Estimates for ideal, clean interfaces

| Compound | Method | Remark | W_sep [J/m2] |
|---|---|---|---|
| Cmcm NiB(010) on Pm-3m KZnF3(100) | ML-predicted r²SCAN+rVV10 | this method failed a lab check: work of separation | 1 |